Task: estimate the ML-PBEsol result for FeCoZn2 [P2/m].
Answer: mass per unit volume 8.57 g cm⁻³

Task: estimate the ML-r2SCAN+rVV10 result for Ti$_{3}$Al(20$\bar{2}$1) [P6$_{3}$/mmc] on PbSe(100) [Fm$\bar{3}$m].
Answer: minimum distance across the interface d$_{min}$ 2.47 Å